Q: What does ML-HSE06 give for glassy Ta2O5–MgO (78.6 mol% Ta2O5, 21.4 mol% MgO) (remark: a learned potential made the glass)?
A: The predicted gap with tail states is 4.56 eV.

Task: estimate the ML-HSE06 result for glassy Sr0.41Ti0.39Si0.2O1.43N0.11 (remark: a learned potential made the glass).
Answer: predicted gap with tail states 4.12 eV

Task: estimate the ML-r²SCAN result for glassy SiO2–La2O3–Y2O3 (91.9 mol% SiO2, 6.5 mol% La2O3, 1.6 mol% Y2O3) (remark: a learned potential made the glass).
Answer: predicted gap with tail states 4.62 eV

Task: estimate the ML-HSE06 result for glassy Ge24As15Se61 (at.%) (remark: a learned potential made the glass).
Answer: predicted gap without tail states 2.21 eV

Q: What does ML-r²SCAN give for glassy Si0.84Ta0.16O1.78N0.2 (remark: a learned potential made the glass)?
A: The predicted gap with tail states is 2.98 eV.

Task: estimate the ML-HSE06 result for glassy Si0.54Al0.46O0.88N0.59 (remark: a learned potential made the glass).
Answer: predicted gap with tail states 4.37 eV

Task: estimate the ML-HSE06 result for glassy La2O3–Al2O3–SiO2–MgO (41.3 mol% La2O3, 24 mol% Al2O3, 26.4 mol% SiO2, 8.3 mol% MgO) (remark: a learned potential made the glass).
Answer: predicted gap with tail states 5.31 eV

Task: estimate the ML-HSE06 result for glassy Ga27Ge17Te56 (at.%) (remark: a learned potential made the glass).
Answer: predicted gap without tail states 1.57 eV

Q: What does ML-HSE06 give for glassy Si0.56La0.37Sr0.07O0.97N0.52 (remark: a learned potential made the glass)?
A: The predicted gap with tail states is 4.16 eV.

Task: estimate the ML-r2SCAN+D3 result for glassy Ga7Ge30Te63 (at.%) (remark: a learned potential made the glass).
Answer: predicted gap without tail states 0.93 eV

Q: What does ML-HSE06 give for glassy Ga8Sb6Se74S12 (at.%) (remark: a learned potential made the glass)?
A: The predicted gap without tail states is 1.83 eV.

Task: estimate the ML-r2SCAN+D3 result for amorphous Se45S55 (remark: a learned potential made the glass).
Answer: predicted gap without tail states 2.05 eV